Calculated results with some random noise added

We ran approximate HSE06 on Sr on Hf's site next to Y on Hf's site in polar orthorhombic HfO2 and found that its binding energy (Fermi level at the conduction band's bottom) is -0.59 eV. We ran approximate HSE06 on one P atom in place of a host Si atom as a nearest neighbour of a vacant Si site in Si-I and found that its neutral binding energy is 1.6 eV. We ran approximate HSE06 on the B-on-C substitution as a nearest neighbour of B substituting for C in zinc-blende SiC and found that its charge-neutral pair binding energy is 1.38 eV. We ran approximate HSE06 on the nearest-neighbour configuration of the O monovacancy and an extra H atom between lattice sites in α-quartz SiO2 (P3221) and found that its defect-pair binding energy for v_O(0) + H_i(+1) → v_O–H_i(+1) is 0.7 eV. We ran approximate HSE06 on substitutional Si on the In site in the first coordination shell of the In monovacancy in bixbyite In2O3 (Ia-3) (remark: the host may rearrange around Si_In–v_In(+2); the host may rearrange around v_In(+1)) and found that its fixed-charge binding energy for Si_In(+1) + v_In(+1) → Si_In–v_In(+2) is 0.78 eV.